Approximate values from a learned model for real and hypothetical materials:

Formula & Symmetry & System & Method & Remark & Result \\
\hline
Cs3TeS2 & P-62m & - & ML-HSE06 & - & predicted bandgap energy 1.80 eV \\
Sr4AlZn8Ga3N12 & C2 & - & ML-r2SCAN & - & modulus of elasticity in shear 76 GPa \\
Mg3CdIn2Ga2Te4O4 & P1 & - & ML-r2SCAN+rVV10 & - & conduction-band effective mass 0.42 m₀ \\
PdCl2 in bilayer form & - & - & ML-r2SCAN+rVV10 & this method failed a lab check & W_sep 0.258 J/m2 \\
V3O6(AsO4) & P-1 & - & ML-HSE06 & - & predicted bandgap energy 3.11 eV \\
La2Co3Si(02-21) surface & R-3m & - & ML-r2SCAN & - & work function 2.75 eV \\
AgSiBO4 & I-4 & - & ML-r2SCAN+rVV10 & - & bulk modulus 135 GPa \\
LaAgAl2 & Cmcm & (221) surface & ML-r2SCAN & - & work function 3.67 eV \\